ML estimates for known or invented materials (not calculations):

We ran ML-r2SCAN on Cu2In3Sn intermetallic [P-4m2] and found that its states at Fermi level is 0.31 per eV per atom. We ran ML-r2SCAN+U on TiSb2O6 [P-31m] and found that its elastic constant (C13) is 117 GPa.